Properties predicted by machine learning for materials that may not exist (not first-principles results).

compound; space group; system; method; E_surf [J/m²]
ThZr5C4N2; P21/m; (001) surface; ML-DFT-r2SCAN; 1.17
Ca2Co2P2N; C2/m; (010) surface; ML-DFT-r2SCAN; 1.19